{"compound": "glassy (ZrO2)0.393(MgO)0.37(La2O3)0.156(HfO2)0.081", "method": "ML-r²SCAN+rVV10", "remark": "a learned potential made the glass", "density ρ [g/cm3]": 5.51}
{"compound": "amorphous Ag57Zn43 oxide", "method": "ML-r²SCAN+rVV10", "remark": "a learned potential made the glass", "density ρ [g/cm3]": 6.76}
{"compound": "glassy (TeO2)0.86(TiO2)0.14", "method": "ML-r²SCAN+rVV10", "remark": "a learned potential made the glass", "density ρ [g/cm3]": 5.38}
{"compound": "glassy (Ta2O5)0.739(SiO2)0.261", "method": "ML-r²SCAN+rVV10", "remark": "a learned potential made the glass", "density ρ [g/cm3]": 6.69}
{"compound": "melt-quenched amorphous La64Si11As25", "method": "ML-r²SCAN+rVV10", "remark": "a learned potential made the glass", "density ρ [g/cm3]": 6.04}
{"compound": "glassy B0.61Mg0.39O0.886N0.28", "method": "ML-r²SCAN+rVV10", "remark": "a learned potential made the glass", "density ρ [g/cm3]": 2.44}
{"compound": "glassy Al43Si14Te43", "method": "ML-r²SCAN+rVV10", "remark": "a learned potential made the glass", "density ρ [g/cm3]": 4.27}
{"compound": "glassy Al0.67Si0.33O1.19N0.316", "method": "ML-r²SCAN+rVV10", "remark": "a learned potential made the glass", "density ρ [g/cm3]": 2.96}